Estimated by a model fitted to DFT

Ca_In-Ti_In in bixbyite In2O3 (Ia-3) was studied in surrogate DFT-HSE06, where its E_b (positive means attraction) for Ca_In⁺¹ + Ti_In⁺¹ ⇌ (Ca_In-Ti_In)⁺² equals 0.08 eV.

Within ML-DFT-HSE06, As_P-Cu_In in indium phosphide (InP) is found to have an E_b (positive means attraction) for As_P⁰ + Cu_In⁻² ⇌ (As_P-Cu_In)⁻² of 0.15 eV.

Fe_Ga-Mn_Ga in gallium nitride (GaN) was studied in estimated DFT-HSE06, where its E_b (positive means attraction) for Fe_Ga⁰ + Mn_Ga⁻¹ ⇌ (Fe_Ga-Mn_Ga)⁻¹ equals 0.22 eV.

Cl on S's site next to Zr on Mo's site in 2H-MoS2 (P63/mmc) was studied in surrogate DFT-HSE06, where its E_b (positive means attraction) for neutral defects equals 2.16 eV.

Mn_Hf-S_O in monoclinic HfO2 was studied in ML-DFT-HSE06, where its E_b (positive means attraction) for neutral defects equals 1.66 eV.

Ba_Zr-Hf_Zr in monoclinic ZrO2 was studied in ML-estimated DFT-HSE06, where its E_b (positive means attraction) for Ba_Zr⁰ + Hf_Zr⁰ ⇌ (Ba_Zr-Hf_Zr)⁰ equals 0.04 eV.

Cu on B's site next to Si on As's site in cubic BAs (F-43m) was studied in ML-estimated DFT-HSE06, where its E_b (positive means attraction) for neutral defects equals 1.01 eV.

Be_C-Zn_C in diamond (C) was studied in ML-estimated DFT-HSE06, where its E_b (positive means attraction) for Be_C⁻¹ + Zn_C⁰ ⇌ (Be_C-Zn_C)⁻¹ equals 4.28 eV.

Mg_Al-Nb_Al in theta-Al2O3 was studied in ML-predicted DFT-HSE06, where its E_b (positive means attraction) for Mg_Al⁻¹ + Nb_Al⁰ ⇌ (Mg_Al-Nb_Al)⁻¹ equals 0.14 eV.

Si on B's site next to interstitial F in BN (F-43m) was studied in ML-DFT-HSE06, where its E_b (positive means attraction) for Si_B⁺¹ + F_i⁰ ⇌ (Si_B-F_i)⁺¹ equals 0.39 eV.

Sc on Ga's site next to a vacancy of O in β-Ga2O3 (C2/m) was studied in surrogate DFT-HSE06, where its E_b (positive means attraction) for Sc_Ga⁰ + V_O⁰ ⇌ (Sc_Ga-V_O)⁰ equals -0.17 eV.

Within ML-estimated DFT-HSE06, Cl on As's site next to In on Ga's site in zinc-blende GaAs (F-43m) is found to have an E_b (positive means attraction) for Cl_As⁰ + In_Ga⁰ ⇌ (Cl_As-In_Ga)⁰ of 0.42 eV.

Within ML-estimated DFT-HSE06, C_S-La_W in 2H-WS2 (P63/mmc) is found to have an E_b (positive means attraction) for C_S⁰ + La_W⁻¹ ⇌ (C_S-La_W)⁻¹ of 0.81 eV.

Within estimated DFT-HSE06, Na_Be-Na_i in wurtzite BeO (P63mc) is found to have an E_b (positive means attraction) for Na_Be⁻¹ + Na_i⁻¹ ⇌ (Na_Be-Na_i)⁻² of 0.04 eV.

Within surrogate DFT-HSE06, B_Sn-Na_Sn in tetragonal rutile SnO2 is found to have an E_b (positive means attraction) for B_Sn⁰ + Na_Sn⁺¹ ⇌ (B_Sn-Na_Sn)⁺¹ of 1.92 eV.

Within ML-DFT-HSE06, Ga_Zn-V_Zn in zinc selenide (ZnSe) is found to have an E_b (positive means attraction) for Ga_Zn⁺¹ + V_Zn⁰ ⇌ (Ga_Zn-V_Zn)⁺¹ of 0.31 eV.